{"compound": "Sc6Zr2K2GeO16 (011) surface", "space_group": "P-1", "method": "ML-RPBE", "adsorption energy of OH by RPBE [eV]": 1.37}
{"compound": "SnNiNd2O6 (010) surface", "space_group": "P21/c", "method": "an ML model of the study of adsorption in HSE06+D4 (starting from r²SCAN's structures)", "adsorption energy of H by HSE06+D4 [eV]": -0.83}
{"compound": "MgCdSn2As4", "space_group": "I-4", "system": "(100) surface", "method": "ML-DFT-r2SCAN", "adsorption energy of F by r2SCAN [eV]": -1.16}
{"compound": "PtFe3 (110) surface", "space_group": "Pm-3m", "method": "ML-DFT-r2SCAN", "adsorption energy of H by r2SCAN [eV]": -0.64}
{"compound": "PtSr (10-10) surface", "space_group": "P63/mmc", "method": "ML-DFT-r2SCAN", "adsorption energy of H by r2SCAN [eV]": -0.60}
{"compound": "TiHfB2 (001) surface", "space_group": "P4/mmm", "method": "an ML model of the study of adsorption in HSE06 (starting from r²SCAN's structures)", "adsorption energy of N by HSE06 [eV]": -3.39}
{"compound": "ZrHfBN (10-14) surface", "space_group": "R3m", "method": "ML-DFT-r2SCAN", "adsorption energy of O by r2SCAN [eV]": -2.16}
{"compound": "CuY5Te4 (001) surface", "space_group": "I4/m", "method": "ML-DFT-r2SCAN", "adsorption energy of H by r2SCAN [eV]": -0.62}
{"compound": "Ag3TaSe3S (331) surface", "space_group": "P-43m", "method": "an ML model of the study of adsorption in HSE06 (starting from r²SCAN's structures)", "adsorption energy of CO by HSE06 [eV]": -0.72}
{"compound": "MgZn3Y (001) surface", "space_group": "Pnma", "method": "ML-DFT-r2SCAN", "adsorption energy of H by r2SCAN [eV]": -0.58}
{"compound": "Sc2CaTe4 (210) surface", "space_group": "Fd-3m", "method": "ML-RPBE", "adsorption energy of OH by RPBE [eV]": -0.43}
{"compound": "Ag5Sc3Lu3La4 (121) surface", "space_group": "Immm", "method": "ML-BEEF-vdW, on RPBE's structures", "adsorption energy of O by BEEF-vdW [eV]": -3.50}